Values estimated by a neural network for possibly hypothetical materials (not calculations):

ML-r²SCAN+rVV10 gives NaTl5Br6 (space group C2/m) a spacing of the two lowest CBs of 0.6 eV.